# Properties predicted by machine learning for possibly hypothetical materials (not simulated directly)

According to ML-r2SCAN, NbH2 on O-terminated diamond(001) has an interface energy of -4.03 J/m². At the ML-RPBE level, V5Al6(123) surface [Immm] shows an adsorption energy of C by RPBE of 1.26 eV. At the ML-r2SCAN+rVV10 level, amorphous La51Si33Co12Al4 oxynitride with 48% N (remark: a learned potential made the glass) shows a formation energy of -2.40 eV/atom. According to ML-r2SCAN+rVV10 with HSE06 band edges, 1L-WSSe (Se side down) in contact with Tl (10-10) (remark: this method failed a lab check) has an electron barrier of 0.59 eV. According to ML-r2SCAN, Sc2Ge2SeTe4 [P-3m1] has a shear modulus of 18.1 GPa. At the ML-r2SCAN+rVV10 with HSE06 band edges level, P2/c ScNbO4(010) on Fm-3m MgS(100) shows a valence offset (film less substrate) of -2.42 eV. According to ML-HSE06+SOC, the In0.3125Ga0.6875As0.75Sb0.25/Al0.625Ga0.375As0.75Sb0.25 interface grown on GaAs(001) (remark: this method failed a lab check) has an electron barrier from the first layer into the second of 0.44 eV. At the ML-r2SCAN level, SrPdTl2 [Cmcm] shows a plasma frequency of 4.45 eV. At the ML-r2SCAN with HSE06 band edges level, the Hf2Ga3/ZnTe (001) metal-semiconductor junction (remark: this method failed a lab check) shows an electron barrier of 1.27 eV. At the ML-r2SCAN with HSE06 band edges level, Ti5Sn3 on GaAs(001) (remark: this method failed a lab check) shows an electron barrier of 0.61 eV. At the ML-r2SCAN with HSE06's shift level, amorphous Hf68Al32 oxynitride with 32% N (remark: a learned potential made the glass; this method failed a lab check) shows an estimated Tauc gap of 3.81 eV. According to ML-HSE06, Rb2CuVS4 [Fddd] has an electronic permittivity of 4.23.